formula  symmetry  functional  remark  result
K9Tl3Te4O12F12  R3m  ML-r2SCAN and r2SCAN+rVV10  -  ε(0) 10.0
cubic NiNa6F8  Fm-3m, cubic  ML-HSE  -  ε_inf 1.86
SiN0.8O0.8/InGaAs2 heterojunction  -  ML-r2SCAN with hybrid band edges  a learned potential made the glass; this method failed a lab check  electron barrier height 3.76 eV
monoclinic HfGe7O16  P2, monoclinic  ML-r2SCAN+rVV10  -  elastic shear modulus 28.2 GPa